Estimates, from a fitted model

For each compound: ML-estimated melting point [K]; ML-estimated thermal conductivity [W/mK]; ML-estimated bulk modulus [GPa]; ML-estimated shear modulus [GPa]
Sn₂PbO₄, 1100 2.44 42.2 26.6
InEu, 1200 13.6 33.8 20.4
AlTi₅, 1700 11.5 105 52
BeSb, 1200 14.8 71 53
PtBr₄ (P2/c, #13), 510 1.36 15.9 8.3
CsRh, 750 8.9 17.6 6.5
Cl₆K₃La, 940 1.04 17.4 8.0
Mg2Ag, 860 101 51 22.6
Al2Cr3As5O18, 1500 3.97 65 44.8
Ta4.11Ti3.89O0.02, 2100 14.8 141 33.0
FeI₃, 620 1.11 12.8 7.8
NaNdCr4Se8, 1500 1.57 70 29.5
MnS5, 620 2.62 20.4 13.5
Ba2MoO5, 1700 1.64 64 34.3
K₆B₃H₁₇Pd, 720 1.67 14.2 8.5
Mn₅Gd, 1400 4.90 84 54